Surrogate-model predictions

At the estimated HSE06 level, Re replacing a Hf atom next to a Mn interstitial in ferroelectric orthorhombic HfO2 (remark: shallow levels aren't counted) shows a (0/-1) level measured from the valence band maximum of 4.42 eV.